Estimated by a model fitted to DFT

At the estimated HSE06 hybrid DFT level, Sc on Hf's site next to Ta on Hf's site in monoclinic HfO2 [P21/c] shows a complex binding energy for neutral pair from neutral constituents (isolated defects minus complex) of 4.29 eV.